K3SrHP2O8 [C2/m, No. 12] | ML-GW (G₀W₀@r2SCAN) | estimated band-gap energy: 8.5 eV
Gd2Ti2O5Se2 [I4/mmm] | ML-hybrid DFT (HSE06) | estimated band-gap energy: 1.3 eV
CsAsSe2 [P-1, No. 2] | ML-hybrid DFT (HSE06) | estimated band-gap energy: 2.2 eV
Li2InGaS4 (lithium indium gallium sulfide) [I-4, No. 82] | ML-GW (G₀W₀@HSE06) | estimated band-gap energy: 4.6 eV
Ca4Y2Cu5PdO14 [Fmmm, No. 69] | ML-hybrid DFT (HSE06) | estimated band-gap energy: 1.5 eV
Pb3Ti2O9 (lead titanium oxide) [R-3c, No. 167] | ML-hybrid DFT (HSE06) | estimated band-gap energy: 0.3 eV
ScSiCN [P6_3mc, No. 186] | ML-hybrid DFT (HSE06) | estimated band-gap energy: 2.4 eV
C11H11N3O7 [P-1] | ML-hybrid DFT (HSE06) | estimated band-gap energy: 3.4 eV
Cu5Sb4Te5 [R3m] | ML-hybrid DFT (HSE06) | estimated band-gap energy: 0.0 eV
Sc7ZrO4 (scandium zirconium oxide) [P1, No. 1] | ML-hybrid DFT (HSE06) | estimated band-gap energy: 0.0 eV
CsScAgBr6 (cesium scandium silver bromide) [C2, No. 5] | ML-hybrid DFT (HSE06) | estimated band-gap energy: 1.3 eV
KAl2F7 (potassium aluminum fluoride) [P2/m, No. 10] | ML-hybrid DFT (HSE06) | estimated band-gap energy: 9.6 eV
Ba6Pd3Au intermetallic [P2_1/m, No. 11] | ML-hybrid DFT (HSE06) | estimated band-gap energy: 0.0 eV
In2Ge2Te [R-3m, No. 166] | ML-hybrid DFT (HSE06) | estimated band-gap energy: 0.0 eV
NaGaTeSe [I2_12_12_1, No. 24] | ML-hybrid DFT (HSE06) | estimated band-gap energy: 2.6 eV
K2ZrTe3O12 [R-3m, No. 166] | ML-hybrid DFT (HSE06) | estimated band-gap energy: 3.7 eV
Se4H10O6Cu [C2/c, No. 15] | ML-hybrid DFT (HSE06) | estimated band-gap energy: 3.0 eV
C10H8Br2N2Se2Si [P-1, No. 2] | ML-hybrid DFT (HSE06) | estimated band-gap energy: 2.9 eV
Sr6MgW4O18 [P1] | ML-hybrid DFT (HSE06) | estimated band-gap energy: 1.5 eV
Rb4LuAu5O7 [P3] | ML-G0W0 with spin-orbit coupling | estimated band-gap energy: 3.5 eV
KSbO2 [P63/mmc] | ML-hybrid DFT (HSE06) | estimated band-gap energy: 3.2 eV
RhGe64 (rhodium germanide) [R-3m, No. 166] | ML-hybrid DFT (HSE06) | estimated band-gap energy: 0.0 eV
C15H10AgN5O4 [P21] | ML-hybrid DFT (HSE06) | estimated band-gap energy: 3.2 eV
LaTeH [P6_3/mmc, No. 194] | ML-hybrid DFT (HSE06) | estimated band-gap energy: 2.2 eV
Hf2Zr4Ge3O18 [P21] | ML-hybrid DFT (HSE06) | estimated band-gap energy: 5.8 eV
V8Ta6O27H [P1, No. 1] | ML-hybrid DFT (HSE06) | estimated band-gap energy: 1.9 eV
CoAl2Si (cobalt aluminum silicide) [P2_1/m, No. 11] | ML-hybrid DFT (HSE06) | estimated band-gap energy: 0.0 eV
Mg4SiSe4 [I-4, No. 82] | ML-hybrid DFT (HSE06) | estimated band-gap energy: 2.0 eV
PdNpClF4 [C2/m, No. 12] | ML-hybrid DFT (HSE06) | estimated band-gap energy: 1.9 eV
Cs3Ca7Cl2F15 [P1, No. 1] | ML-hybrid DFT (HSE06) | estimated band-gap energy: 7.1 eV
Na2Fe2SnS4 (sodium iron tin sulfide) [C2/m, No. 12] | ML-hybrid DFT (HSE06) | estimated band-gap energy: 1.5 eV
ScMgBeSbN4 [I-4, No. 82] | ML-hybrid DFT (HSE06) | estimated band-gap energy: 3.5 eV